Surrogate-model predictions

Within surrogate r2SCAN, Ca(i) in charge state +2 in rhombohedral LaAlO3 is found to have a diffusion barrier of 1.42 eV.
Within surrogate r2SCAN, diffusing Pt interstitials in charge state 0 in SnO2 (P42/mnm) (rutile) is found to have an energy barrier for diffusion (excluding formation) of 0.88 eV.
Within ML-estimated r2SCAN, interstitial Se atoms in charge state 0 in Si2N2O (orthorhombic) is found to have a migration enthalpy of 0.65 eV.
Within ML-r2SCAN, the -5 state of Ag_La with a neighbouring V_La in La2O3 (P-3m1) (hexagonal) is found to have a migration barrier of 1.41 eV.
Within ML-estimated r2SCAN, interstitial Pt atoms in charge state +1 in Al2O3 (R-3c) (corundum) is found to have a migration barrier of 1.93 eV.
Within surrogate r2SCAN, N_i in charge state +1 in zinc-blende AlAs is found to have a migration barrier of 1.47 eV.
The +1 state of In on interstitial sites in HfO2 (monoclinic) was studied in surrogate HSE06, where its kinetic barrier to long-range diffusion equals 2.2 eV.
Within ML-estimated r2SCAN, Ru migration by the interstitial mechanism in GaN (P63mc) (wurtzite, charge +1) is found to have a migration barrier of 1.22 eV.
Vacancy-assisted Zn on Zr sites (with V_Zr) [-6] in ZrO2 (P21/c) (monoclinic) was studied in ML-predicted r2SCAN, where its migration energy equals 2.19 eV.
Mo hopping via vacancies in SiC (P63mc) (4H, on Si's site, paired with a vacancy of Si, charge -2) was studied in ML-predicted HSE06, where its migration barrier equals 3.9 eV.
I_i with charge -1 in GeO2 (P42/mnm) (rutile) was studied in estimated r2SCAN, where its migration barrier equals 0.64 eV.
Within surrogate HSE06, Cu on interstitial sites, q = 0 in SiO2 (P3221) (α-quartz) is found to have an energy barrier for diffusion (excluding formation) of 0.14 eV.
Interstitial Mn in the +3 charge state in rhombohedral LiTaO3 was studied in ML-r2SCAN, where its long-range migration barrier equals 1.77 eV.
The W_N-V_N pair in TaN (P-6m2) (WC-type) was studied in estimated r2SCAN, where its long-range migration barrier equals 4.88 eV.
The +4 state of Ti interstitial in In0.5Ga0.5As, with In and Ga in alternate (001) planes (the real alloy is mostly random) was studied in surrogate r2SCAN, where its migration energy equals 1.54 eV.
Within ML-predicted r2SCAN, Cr migration by the interstitial mechanism in Cu2O (Pn-3m) (cuprite, charge 0) is found to have a migration barrier of 0.71 eV.